ML-r²SCAN predicts that the potassium yttrium bismuth oxide K4Y3BiO8 (Pmmm) (300 K) has an isotopically pure κ_ph of 4.1 W/m-K.
ML-r²SCAN gives the lithium actinium ruthenium oxide Li3Ac9Ru2O19 (P4/m) (temperature: 300) an isotope-pure κ_ph at T = 300 K, averaged over directions (BTE, r2SCAN) of 2.70 W/m-K.
ML-r2SCAN+U predicts that SrAlV2Si2O10 (P21) (300 K) has an isotopically pure κ_ph of 4.8 W/m-K.
ML-r2SCAN+U predicts that the mercury manganese chloride HgMnCl4 (R-3m) (300 K) has an isotopically pure κ_ph of 1.53 W/m-K.